Properties predicted by machine learning.

V<sub>3</sub>Rh on top of SiGe(110); ML-r²SCAN with HSE06 band edges (remark: this method failed a lab check); Schottky barrier height for electrons: 0.7 eV
TiP on AlGaN2(0001); ML-r²SCAN with HSE06 band edges (remark: this method failed a lab check); Schottky barrier height for electrons: 1.5 eV
HfSi<sub>2</sub> on top of AlGaN<sub>2</sub>(0001); ML-r²SCAN with HSE06 band edges (remark: this method failed a lab check); Schottky barrier height for electrons: 0.9 eV
Er<sub>5</sub>Ga<sub>3</sub> on top of GaN(10-10); ML-r²SCAN with HSE06 band edges (remark: this method failed a lab check; 4f levels left out); Schottky barrier height for electrons: 0.8 eV
Hf<sub>5</sub>Si<sub>3</sub> on top of GaAs(110); ML-r²SCAN with HSE06 band edges (remark: this method failed a lab check); Schottky barrier height for electrons: 0.5 eV
AuSn on top of GaN(10-10); ML-r²SCAN with HSE06 band edges (remark: this method failed a lab check); Schottky barrier height for electrons: 1.0 eV
TaMoN on 4H-SiC(000-1); ML-r²SCAN with HSE06 band edges (remark: this method failed a lab check); Schottky barrier height for electrons: 1.3 eV
ScNi2Ga on Ge(110); ML-r²SCAN with HSE06 band edges (remark: this method failed a lab check); Schottky barrier height for electrons: 0.4 eV
HfNi<sub>2</sub>Si<sub>2</sub> on top of H-terminated diamond(111); ML-r²SCAN with HSE06 band edges (remark: this method failed a lab check); Schottky barrier height for electrons: 4.8 eV
NbIr<sub>3</sub> on top of AlN(0001); ML-r²SCAN with HSE06 band edges (remark: this method failed a lab check); Schottky barrier height for electrons: 3.4 eV
YSn<sub>3</sub> on top of diamond(100); ML-r²SCAN with HSE06 band edges (remark: this method failed a lab check); Schottky barrier height for electrons: 4.4 eV
NiGe on top of ZnO(000-1); ML-r²SCAN with HSE06 band edges (remark: this method failed a lab check); Schottky barrier height for electrons: 0.0 eV